Predictions of a model fitted to DFT for known or invented materials.

SO₃ (Ama2), fluorine on the sulfur site (F_{S}) by ML-r2SCAN+rVV10 with HSE06 band edges (remark: further charges may be stable) -> E(+/0) - E_VBM 1.94 eV
YMgCrS₄ (Imma), sulfur interstitial (Sᵢ) by ML-HSE06 (remark: further charges may be stable) -> E(+/0) - E_VBM 0.54 eV
TeSe₂ (R3̄m), hydrogen interstitial (Hᵢ) by ML-r2SCAN+rVV10 with HSE06 band edges (remark: further charges may be stable) -> E(+/0) - E_VBM 0.36 eV
RbLi₂BO₃ (Pmmn), vacant oxygen site (Vac_{O}) by ML-DD-RSH-CAM (remark: further charges may be stable) -> E(+/0) - E_VBM 5.04 eV
SrCuTeF (P4/nmm), Ho on Sr's site by ML-r2SCAN with HSE06 band edges (remark: further charges may be stable; 4f levels left out) -> E(+/0) - E_VBM 1.77 eV
AlVO4 (P-1), interstitial H by ML-DD-RSH-CAM (remark: further charges may be stable) -> E(+/0) - E_VBM 2.99 eV
FeOF (R3̄m), vacant iron site (Vac_{Fe}) by ML-HSE06 (remark: further charges may be stable) -> E(+/0) - E_VBM 1.03 eV
CdAl4As4Se (R3m), Co on Al's site by ML-HSE06 (remark: further charges may be stable) -> E(+/0) - E_VBM 0.01 eV
Ca(N₃)₂ (Fddd), oxygen on the nitrogen site (O_{N}) by ML-HSE06 (remark: further charges may be stable) -> E(+/0) - E_VBM 1.90 eV
Zn₅TeS₄ (P2₁/c), sulfur interstitial (Sᵢ) by ML-HSE06 (remark: further charges may be stable) -> E(+/0) - E_VBM 0.08 eV
InGa₂N₃ (Cmc2₁), silicon on the gallium site (Si_{Ga}) by ML-HSE06 (remark: further charges may be stable) -> E(+/0) - E_VBM 2.15 eV
MgZn₃Se₄ (P4̄3m), dysprosium on the magnesium site (Dy_{Mg}) by ML-HSE06 (remark: further charges may be stable; 4f levels left out) -> E(+/0) - E_VBM 2.64 eV
Ca₆GaN₅ (P6₃/mcm), carbon on the nitrogen site (C_{N}) by ML-r2SCAN with HSE06 band edges (remark: further charges may be stable) -> E(+/0) - E_VBM 0.62 eV
PtS (P4₂/m), bromine on the sulfur site (Br_{S}) by ML-HSE06 (remark: further charges may be stable) -> E(+/0) - E_VBM 1.22 eV
AgBiSe₂ (R3̄m), strontium on the silver site (Sr_{Ag}) by ML-HSE06 (remark: further charges may be stable) -> E(+/0) - E_VBM 0.71 eV
Sr4GeSe2 (I-42d), Hf on Ge's site by ML-HSE06 (remark: further charges may be stable) -> E(+/0) - E_VBM 0.66 eV
Zn₃InGaO₆ (R3m), aluminum on the zinc site (Al_{Zn}) by ML-HSE06 (remark: further charges may be stable) -> E(+/0) - E_VBM 2.79 eV
VO₂ (P2₁/c), oxygen interstitial (Oᵢ) by ML-DD-RSH-CAM (remark: further charges may be stable) -> E(+/0) - E_VBM 1.21 eV
In₃AlSb₄ (P4̄3m), antisite antimony on the aluminum sublattice (Sb_{Al}) by ML-r2SCAN+rVV10 with HSE06 band edges (remark: further charges may be stable) -> E(+/0) - E_VBM 0.69 eV
BaW₂TeO₉ (P2₁), lanthanum on the barium site (La_{Ba}) by ML-DD-RSH-CAM (remark: further charges may be stable) -> E(+/0) - E_VBM 4.48 eV
topaz (Al₂SiO₄F₂), antisite fluorine on the oxygen sublattice (F_{O}) by ML-r2SCAN with HSE06 band edges (remark: further charges may be stable) -> E(+/0) - E_VBM 6.22 eV
Mg3ZnO4 (Pm-3m), Fe on Mg's site by ML-DD-RSH-CAM (remark: further charges may be stable) -> E(+/0) - E_VBM 3.93 eV
AgCd2InS4 (I-42m), Ho on Cd's site by ML-HSE06 (remark: further charges may be stable; 4f levels left out) -> E(+/0) - E_VBM 1.74 eV
Pb2TiO4 (Pnma), O vacancy by ML-HSE06 (remark: further charges may be stable) -> E(+/0) - E_VBM 2.61 eV